| Crystal | Space group | System | Theory | Remark | Result |
|---|---|---|---|---|---|
| VPd6Ga2 | Fmmm | - | ML-r2SCAN | - | imaginary part of the interband dielectric function at 5 eV 6.7 |
| O₁₄ScTi₄Y₃ | P-62c, No. 190 | - | ML-r2SCAN | - | phonon contribution to the Helmholtz free energy (T = 200 K) 57 meV atom⁻¹ |
| Cu3NbB4 | Pm | - | ML-r2SCAN | - | imaginary part of the interband dielectric function at 5 eV 10 |
| As₁₄FH₁₀N₃O | P-1, No. 2 | - | ML-r²SCAN with spin–orbit coupling | - | spin-splitting coefficient αVB 0.000 eV Å |
| Be4In6Cu20Ag3 | P-62m | - | ML-r2SCAN | - | solar absorptance αs (opaque) 26 % |
| Bi₆MoO₁₆Ru₂ | I-4m2, No. 119 | - | ML-r²SCAN with spin–orbit coupling | - | spin-orbit-induced spin splitting in the conduction band 20 meV |
| amorphous silicon lanthanum tellurium oxide (La/(Si+La+Te) = 0.33, Te/(Si+La+Te) = 0.11) | - | - | ML-r²SCAN with HSE06's shift | a learned potential made the glass; this method failed a lab check | index of refraction at 633 nm 1.77 |
| NaPrPb | P63/mmc | - | ML-r2SCAN | - | imaginary part of the interband dielectric function at 1.25 eV 23 |
| BaNdO2(O2) | Cm | - | ML-r2SCAN | - | phonon contribution to the Helmholtz free energy (T = 50 K) 49 meV atom⁻¹ |
| In₂Se₆Ta₃ | R32, No. 155 | - | ML-r2SCAN | - | stiffness coefficient c13 7 GPa |
| As₂Ba₃S₈ | P-3m1, No. 164 | - | ML-r²SCAN+rVV10 shifted to the HSE06 gap | - | RI at 589 nm (polarization ⊥ c) 2.5 |
| Cs₉In₂Se₁₅V₃ | Cm, No. 8 | at 300 K | ML-r2SCAN | - | median phonon group velocity (heat-carrying modes) 1.13 km/s |